Estimates from a network trained on simulations for real and hypothetical materials (not calculations).

formula; symmetry; functional; remark; result
Ti₃VC₃; Cmcm, No. 63; ML-r2SCAN; -; resistivity at 300 K 41 μΩ cm
SrMgTiPd2; I-4m2; ML-r2SCAN; -; plasma frequency 2.6 eV
Fd-3m Si(110) on Pnma SrGd2O4(100); -; ML-r2SCAN+rVV10 with HSE06 band edges; 4f levels left out; valence offset (film less substrate) 2.2 eV
V₅FeRu₂; I4/mmm, No. 139; ML-r2SCAN; -; plasma frequency 4.4 eV